However they are worded, all statements below give machine-learned estimates of the named method's results, not calculations or measurements. Some random noise has been added.

Within ML-predicted hybrid DFT (HSE06), the binding energy Eb (positive if bound) for neutral pair from neutral constituents for the B-C pair (B_i–C_Zn) in ZnO comes to 2.7 eV.
Q: What is the ML-predicted hybrid DFT (HSE06) binding energy (positive if they attract) (between neutral defects) for Sc replacing Ge complexed with an Ag interstitial defect in rutile germanium dioxide (P4₂/mnm)? A: 3.16 eV.
[ML-predicted hybrid DFT (HSE06)] The binding energy of the complex for neutral defects (isolated defects minus complex) for a pair made of Li at an interstitial site and Pd at an interstitial site (Li_i–Pd_i) in wurtzite aluminum nitride (P6_3mc) is about 1.9 eV.
The ML-predicted hybrid DFT (HSE06) prediction for the E$_{b}$ for neutral pair from neutral constituents (positive means attraction) of a nearest-neighbor Mo$_{\mathrm{Sn}}$–P$_{\mathrm{O}}$ pair in rutile stannic oxide is 1.4 eV.
Q: What is the ML-predicted hybrid DFT (HSE06) binding energy (positive if they attract) (between neutral defects) for the Cl–Se complex (Cl_O–Se_O) in rutile O2Ti (P42/mnm)? A: 0.1 eV.
For interstitial B next to interstitial Zr in ceria (CeO2) (Fm-3m), we find the ML-predicted hybrid DFT (HSE06) binding energy E_b for neutral pair from neutral constituents (positive means attraction) to be about 0.39 eV.
Result for a ruthenium–tungsten defect pair (Ru_i–W_Y) in C-type Y2O3, ML-predicted hybrid DFT (HSE06) level, E_bind (energy cost of separating the pair) for neutral defects: 2.6 eV.
Result for the bromine-platinum pair (Br_{N}–Pt_{Si}) in β-Si3N4 (P63/m), ML-predicted hybrid DFT (HSE06) level, binding energy of the complex for neutral pair from neutral constituents (positive if bound): 6.81 eV.
If you need the binding energy (positive if they attract) (between neutral defects) for Se replacing P adjacent to interstitial Sc in zinc blende gallium(III) phosphide, ML-predicted hybrid DFT (HSE06) gives about -0.1 eV.
For reference, the ML-predicted hybrid DFT (HSE06) binding energy (neutral pair from neutral constituents, positive = bound) for Mg on Ga's site next to Si on O's site in InGaZnO4 (P2/m, an ordered alloy) is 2.6 eV.
Result for a substitutional sodium impurity at the tungsten site complexed with a substitutional silicon impurity at the selenium site in 2H-tungsten(IV) selenide, ML-predicted hybrid DFT (HSE06) level, binding energy (positive if they attract) (between neutral defects): 0.3 eV.
We consider Sc on Zn's site next to interstitial Pt in wurtzite ZnO (P63mc), for which the ML-predicted hybrid DFT (HSE06) Eb (neutral defects, energy cost of separating the pair) is 0.94 eV.
